Estimates, from a fitted model

Columns: ML-estimated band gap [electron-volts]; ML-estimated melting temperature [K]; ML-estimated volume per atom V₀ [Å³]; ML-estimated thermal conductivity [W/mK]; ML-estimated Young modulus [GPa]
Pb$_{4}$SeCl$_{6}$: 2.9 795 27.1 0.422 31.5
Ba$_{4}$GaAgSe$_{6}$: 2.3 1454 29.8 0.65 55
Si$_{0.5}$Ge$_{0.5}$O$_{2}$: 6.8 1429 12.83 8.1 83
Ba2GeSe1.6Te2.4: 1.3 1324 34.1 0.79 35.0
Li$_{2}$PdCl$_{4}$: 1.9 685 21.2 1.59 28.7
Ca$_{0.6}$Sr$_{0.4}$P$_{3}$H$_{10}$NO$_{12}$ (#18): 7.0 684 10.23 1.10 39.1
Zn$_{0.04}$Fe$_{0.96}$PO$_{4}$: 2.6 1283 11.71 5.4 129
Zn$_{0.882}$Cd$_{0.098}$Cu$_{2.05}$Si$_{0.99}$Se$_{4}$: 2.2 1249 21.4 1.66 75
BaC$_{0.95}$Pb$_{0.05}$O$_{3}$ (#62): 5.0 1363 15.06 1.78 57
SmIn3S6: 1.1 1338 22.0 1.04 74
CsPt$_{0.3}$Ge$_{0.7}$Br$_{3}$: 2.0 757 34.8 0.332 19.7
NbAsS4: 1.5 946 22.4 2.11 38.6
Br$_{5.1}$I$_{0.9}$Pb$_{4}$Se: 2.4 750 31.6 0.301 25.8
Ga$_{1.9}$Cu$_{0.15}$S$_{2.85}$: 2.6 1339 21.2 2.73 66
Rb$_{2}$Nd$_{2}$SiGe$_{2}$Se$_{10}$: 2.1 1126 28.8 0.60 34.6
BiSCl$_{0.12}$I$_{0.88}$: 1.6 817 29.6 0.66 31.1